Note: every value here is a machine-learned estimate of the named method's result; none was calculated or measured. Some random noise has been added.

The short answer is that the ML-predicted r²SCAN dopant segregation energy (positive if the dopant prefers the semiconductor interior to every interface site) for interstitial F at the junction of Nb<sub>0.9</sub>Ti<sub>0.1</sub>O<sub>2.45</sub> and SiGe (001) (remark: an idealized interface; a learned potential made the glass) is -1.0 eV.
Applied to one Al atom in an interstitial position at the SiGe (001) face beneath a layer of dinickel silicide (Co2Si type) (remark: an idealized interface), ML-predicted r²SCAN gives the interfacial segregation energy (energy at the preferred interface site, taking the semiconductor interior as zero) as about -3.4 eV.
The ML-predicted HSE06 pairing energy (positive = bound) for neutral pair from neutral constituents for the Co_{Ge}–H_{Ge} center in zinc-blende Si0.5Ge0.5 (alloy in an ordered configuration) is about 0.6 eV.
ML-predicted HSE06 puts the interstitial binding energy (relative to the existing neutral cluster and a distant neutral interstitial, positive if bound) for the dopant-decorated vacancy Ga4V in α-Ge with one Ru atom in an interstitial position attached at 2.13 eV.
We report the ML-predicted r²SCAN+rVV10 relaxed separation work for the indium (101)/zirconia (111) (baddeleyite type) interface after the addition of 4.0 F atoms per square nanometre (remark: this method failed a lab check: a work of adhesion's change between two substrates) as 1.17 J/m².
With exchange and correlation described by ML-predicted HSE06, the binding energy (neutral defects, positive means attraction) for the (Br_O–Br_O) defect complex in rutile titanium(IV) oxide (P42/mnm) is about 0.08 eV.
Modelling the gold (001)/rock salt-structured titanium nitride (001) junction incorporating Cl impurities at 1.0e15 cm⁻² (remark: this method has passed no lab check, and failed one on pairs that react) with ML-predicted r²SCAN+rVV10, one finds that the work of separation (relaxed, with the impurity staying on whichever surface gives the lower energy) is 0.6 J/m².
For Au_Ge–Ba_Si in zinc blende SiGe (ordered alloy), the binding energy of the complex for neutral pair from neutral constituents (positive means attraction) at the ML-predicted HSE06 level of theory is 1.6 eV.
Next is interstitial Hf at the junction of ScGa<sub>3</sub> (relaxed from COD 1523115) and silicon (110) (remark: an idealized interface), where ML-predicted r²SCAN puts the minimum segregation energy (interface minus semiconductor interior, at the most favourable site) at -2.8 eV.
Note that the ML-predicted HSE06 total complex binding energy (summed formation energies of the neutral constituents minus that of the neutral cluster) for a single AsB2V defect in diamond cubic elemental silicon is 2.8 eV.
For tin (100) on Ta-terminated aluminium diboride-structured tantalum diboride (0001) with H at a coverage of 0.20 ML where the two meet (remark: this method has passed no lab check, and failed one on pairs that react), the relaxed separation work expected from ML-predicted r²SCAN+rVV10 is 2.93 J/m².
Checked the ML-predicted HSE06 binding energy Eb (neutral defects, positive = bound) for the hafnium-aluminum pair (Hf_Ga–Al_i) in wurtzite gallium mononitride (P63mc, #186) and got 0.1 eV.
Next is interstitial Au next to interstitial B in α-quartz SiO2 (P3221), where ML-predicted HSE06 puts the binding energy (> 0 is attractive) for neutral pair from neutral constituents at 3.47 eV.
According to ML-predicted HSE06, the binding energy of the added interstitial for Ge (germanium) containing N at an interstitial site attached to the vacancy-centred S2V cluster (remark: all defects neutral) equals about 2.34 eV.
At the ML-predicted HSE06 level, the pairing energy for neutral pair from neutral constituents (energy released on pairing) for Zr on In's site next to interstitial Mo in CuAu-I ordered InGaAs2 (P-4m2, an ordered alloy) is 1.2 eV.
The ML-predicted r²SCAN value of the interface segregation energy (referenced to the dopant inside the semiconductor, negative if the best interface site attracts it) for P at a site normally held by Ge at the plane of contact between niobium and germanium (001) (remark: an idealized interface) is -1.8 eV.
